Rough figures, taken from calculations and perturbed at random

monoclinic HfO2, complex of substitutional Ca on the Hf site and W at a site normally held by Hf at nearest-neighbour separation
functional: approximate HSE06
remark: some electrons of W_Hf(-3) may be the host's own
binding energy when E_F lies at the conduction band's bottom: -0.67 eV